# Predictions of a model fitted to DFT (not calculations)

Compound & Space group & Case & Theory & Remark & Transition level above valence band (0/-1) [eV] \\
\hline
Al1 Ba1 Cl1 O2 & Cmcm & Va$_\text{O}$ center & ML-r2SCAN with HSE06 band edges & further charges may be stable & 6.0 \\